Machine-learning estimates, not calculations

crystal; case; method; remark; transition level below conduction band (+1/-1) [eV]
rhombohedral LaAlO3; nearest-neighbor pair of Sn on the La site and Sc at an Al site; ML-predicted HSE06; shallow levels aren't counted; 1.47